formula  symmetry  theory  hole eff. mass [m0]
ZrH6N2OS  P21/c  ML-r2SCAN+rVV10  2.27